# Properties predicted by machine learning for materials that may not exist

With ML-DFT-r2SCAN, we obtain for YNiZn (Pnma) a shear modulus of 30.1 GPa.
Calculations on La6AlGa2O12 (P-1) with ML-DFT-r2SCAN yield an estimated band gap of 0.72 eV.
With ML-DFT-r2SCAN, we obtain for Sb11Sr18P3 (P1) a formation energy of -1.26 eV/atom.
With ML-DFT-PBEsol, we obtain for Na2Pd2O7 (Fd-3m) an estimated band gap of 0.00 eV.
Calculations on Hg2In2PaI6 (C2/m) with ML-r²SCAN+rVV10 yield a mean lattice thermal conductivity with one isotope of each element at 300 K by the Boltzmann equation in r2SCAN of 0.318 W/(m K).
With ML-DFT-r2SCAN, we obtain for melt-quenched amorphous Si–Al–O–N (24.6 at.% Si, 16.4 at.% Al, 29.5 at.% O and 29.5 at.% N) (remark: a learned potential made the glass) a static dielectric constant of 7.9.
With ML-DFT-r2SCAN, we obtain for Na2Cr2USe6 (C2/m) a hole mass of 4.4 m_e.
With ML-DFT-r2SCAN, we obtain for Bi2Si2O7 (P2_1/c) (temperature: 300) a mean lattice thermal conductivity with one isotope of each element at 300 K by the Boltzmann equation in r2SCAN of 1.27 W/(m K).
Calculations on TmCrS3 (P1) (T = 300 K) with ML-r²SCAN+U yield an isotopically pure lattice thermal conductivity of 3.5 W/(m K).
With ML-DFT-r2SCAN, we obtain for Ba3Ca4TiS9 (I-4) (T = 300 K) an isotopically pure lattice thermal conductivity of 1.09 W/(m K).
With ML-DFT-r2SCAN, we obtain for Zr3Fe8Zn (R3m) a plasma frequency of 2.58 eV.
With ML-r²SCAN+rVV10, we obtain for SrCaScBiO6 (Cmc2_1) a shear modulus of 72 GPa.
Calculations on interstitial Mg in Ra3Mg3Si2O10 (Cmce) with ML-DFT-HSE06 (remark: further charges may be stable) yield a transition level above valence band (+1/0) of 5.30 eV.
Calculations on substitutional F on the O site (FO) in BaLu2ZnO5 (Pnma) with ML-DFT-HSE06 (remark: further charges may be stable) yield a transition level above valence band (+1/0) of 4.57 eV.
With ML-DFT-r2SCAN, we obtain for BaLa7Ga55Ir15 (P-4) a plasma frequency of 2.06 eV.
With ML-r²SCAN+rVV10 with HSE06 band edges, we obtain for cubic Cu3NbSe4(100) covered by cubic LaSb(100) (remark: this method failed a lab check) an electron barrier of 0.58 eV.